This document contains no calculations or measurements, only machine-learned estimates of what each named method would give. Some random noise has been added.

Within ML-estimated r2SCAN+rVV10, the relaxed work of adhesion for the Ag(111)/molybdenum disilicide-type WSi2(001) stack with 12.2 atoms/nm² of F between the layers (remark: this method has passed no lab check, and failed one on pairs that react) comes to 0.53 J/m2.
In this work, the segregation energy (dopant energy at the best interface site minus that inside the semiconductor) for one Ni atom in an interstitial position at the K/Si(001) interface (remark: an idealized interface) at the ML-estimated r2SCAN level is -0.97 eV.
Question: For the Au(001)/TiSi(110) (FeB structure) stack with S at a coverage of 0.92 ML between the layers (remark: this method has passed no lab check, and failed one on pairs that react), what is the work of separation in ML-estimated r2SCAN+rVV10? Answer: 0.6 J/m2.
Next is a pair of adjacent defects in monolayer MoSe2 comprising the H_Se substitutional defect and the Na adatom, where ML-estimated HSE06 puts the binding energy (energy released when two neutral defects form a neutral pair) at 1.7 eV.
Our ML-estimated r2SCAN estimate of the interface segregation energy (referenced to the dopant inside the semiconductor, negative if the best interface site attracts it) for substitutional N at the interface of Er (hcp) on Si(110) (remark: an idealized interface) is about -3.43 eV.
[ML-estimated r2SCAN] The interface segregation energy (referenced to the dopant inside the semiconductor, negative if the best interface site attracts it) for the Ga_Si substitutional defect at the boundary between Si(001) and a film of Bi (remark: an idealized interface) is about -1.0 eV.
In this work, the work of adhesion (energy per area to part the interface into relaxed surfaces, leaving the impurity where the energy is lower) for the RuAl(110)-on-In2O3(110) (bixbyite structure) interface carrying 2.8 Cl atoms per square nanometre (remark: not checked against measurements) at the ML-estimated r2SCAN level is 0.95 J/m².
What does ML-estimated r2SCAN give for the solute segregation energy (energy with the dopant at its preferred interface site less that with it in the semiconductor) of the Sc3Si5/Si(001) heterointerface hosting Sb occupying one Si site (remark: an idealized interface)? -1.5 eV.
Applied to an interface between Ta (bcc) and Si(110) containing one As atom in place of a host Si atom (remark: an idealized interface), ML-estimated r2SCAN gives the segregation energy (minimum dopant energy over interface sites minus its energy within the semiconductor) as -0.5 eV.
